* Pt(100) contact to 1L-PdSe$_2$: ML-r2SCAN+rVV10 unrelaxed work of separation W$_{sep}$ 2.27 J/m²
* Ni(111) contact to 1L-WSi$_2$N$_4$: ML-r2SCAN+rVV10 unrelaxed work of separation W$_{sep}$ 0.51 J/m²
* CuZn(110) contact to 1L-MoSe$_2$: ML-r2SCAN+rVV10 unrelaxed work of separation W$_{sep}$ 0.67 J/m²
* Ag(100) contact to 1L-antimonene: ML-r2SCAN+rVV10 unrelaxed work of separation W$_{sep}$ 0.89 J/m²
* Zn(0001) contact to 1L-GeS: ML-r2SCAN+rVV10 unrelaxed work of separation W$_{sep}$ 0.54 J/m²
* TiN(100) contact to 1L-PtSe$_2$: ML-r2SCAN+rVV10 unrelaxed work of separation W$_{sep}$ 1.02 J/m²
* In(101) contact to 1L-ZrS$_3$: ML-r2SCAN+rVV10 unrelaxed work of separation W$_{sep}$ 0.41 J/m²
* Os(0001) contact to 1L-α-In$_2$Se$_3$ (octahedral In down): ML-r2SCAN+rVV10 unrelaxed work of separation W$_{sep}$ 2.54 J/m²